La3NTe3 (C2/m), temperature: 300 by ML-DFT-r2SCAN -> r2SCAN-BTE orientationally averaged lattice thermal conductivity at 300 K in the isotopically pure limit 1.2 W/(m K)
In0.1875Ga0.8125As0.1875P0.8125/Zn0.4375Cd0.5625S0.6875Te0.3125 on GaAs(110) by ML-HSE06 + spin-orbit coupling (remark: this method failed a lab check) -> conduction-band edge of Zn0.4375Cd0.5625S0.6875Te0.3125 above that of In0.1875Ga0.8125As0.1875P0.8125 -0.4 eV
InSiTe (R-3m), N-on-Te substitution by ML-r2SCAN+rVV10 with HSE06 band edges (remark: further charges may be stable) -> (0/−1) level relative to the valence band maximum 0.0 eV
Sc-Pd-Pb compound ScPdPb (Pnma), (001) surface by ML-DFT-r2SCAN -> workfunction 3.9 eV